Estimates for ideal, clean interfaces

## R-3m Bi2Te3(0001) on R-3m RbHoO2(10-14)
ML-estimated r2SCAN+rVV10 results
interface separation energy: 0.36 J/m^2

## MgPd (110) grown on Ca₂Ge (100)
ML-estimated r2SCAN+rVV10 results
remark: this method failed a lab check: work of separation
interface separation energy: 1.29 J/m^2

## BiSe₂ (100) grown on AlInAs₂ (112) [zincblende (110)]
ML-estimated r2SCAN+rVV10 results
interface separation energy: 0.86 J/m^2

## AlN (112̄0) grown on ZnPtF₆ (011̄2)
ML-estimated r2SCAN+rVV10 results
interface separation energy: 1.71 J/m^2

## LaS (100) grown on Sr₂Nb₅O₉ (001)
ML-estimated r2SCAN+rVV10 results
interface separation energy: 2.14 J/m^2

## Y₂BiO₂ (101) grown on PtGe (011)
ML-estimated r2SCAN+rVV10 results
interface separation energy: 1.3 J/m^2

## YH₂ (111) grown on La₂O₂Se (0001)
ML-estimated r2SCAN+rVV10 results
remark: this method failed a lab check: work of separation
interface separation energy: 0.81 J/m^2

## Co₂MnGa (110) grown on Bi₂Al₄O₉ (100)
ML-estimated r2SCAN+rVV10 results
remark: this method failed a lab check: work of separation
interface separation energy: 0.7 J/m^2

## ScSe (100) grown on Ta₂Ni (211)
ML-estimated r2SCAN+rVV10 results
interface separation energy: 2.26 J/m^2

## Ni₂B (110) grown on AgCuS (100)
ML-estimated r2SCAN+rVV10 results
remark: this method failed a lab check: work of separation
interface separation energy: 2.53 J/m^2

## TiRu (110) grown on hexagonal NbN (101̄0)
ML-estimated r2SCAN+rVV10 results
interface separation energy: 3.82 J/m^2

## Fm-3m PbSe(100) on P63/mmc BaAgP(10-10)
ML-estimated r2SCAN+rVV10 results
interface separation energy: 0.79 J/m^2

## δ-NbN (100) grown on HfC (100)
ML-estimated r2SCAN+rVV10 results
interface separation energy: 1.61 J/m^2

## PtF₄ (100) grown on AgLaOS (001)
ML-estimated r2SCAN+rVV10 results
interface separation energy: 1.39 J/m^2

## Ta₂C (011̄1) grown on ScSe (100)
ML-estimated r2SCAN+rVV10 results
interface separation energy: 1.64 J/m^2

## Fm-3m Ac(111) on Pmn21 Cu2CdSiS4(110)
ML-estimated r2SCAN+rVV10 results
remark: this method failed a lab check: work of separation
interface separation energy: 1.38 J/m^2

## Sb (0001) deposited on C49-type TiSi₂ (001)
ML-estimated r2SCAN+rVV10 results
remark: this method has passed no lab check, and failed one on pairs that react
work of interfacial separation per unit area: 0.85 J/m^2

## Al (100) grown on Si₃Ge (110) [diamond structure (100)]
ML-estimated r2SCAN+rVV10 results
remark: this method failed a lab check: work of separation
interface separation energy: 1.91 J/m^2

## P63/mmc Ta3AlC2(0001) on P-3m1 MgBr2(0001)
ML-estimated r2SCAN+rVV10 results
remark: this method failed a lab check: work of separation
interface separation energy: 0.2 J/m^2

## Sc₂C (011̄1) grown on Th (100)
ML-estimated r2SCAN+rVV10 results
interface separation energy: 1.97 J/m^2

## Pnma NiSi(001) on Cmcm SrSn(010)
ML-estimated r2SCAN+rVV10 results
interface separation energy: 1.61 J/m^2

## Pnnm PtGe2(101) on P-62m NaO(10-10)
ML-estimated r2SCAN+rVV10 results
remark: this method failed a lab check: work of separation
interface separation energy: 1.16 J/m^2

## Pt₃Si (110) grown on RuAl (111)
ML-estimated r2SCAN+rVV10 results
interface separation energy: 4.37 J/m^2

## TaSi₂ (0001) grown on Te₂O₅ (101̄)
ML-estimated r2SCAN+rVV10 results
remark: this method failed a lab check: work of separation
interface separation energy: 3.07 J/m^2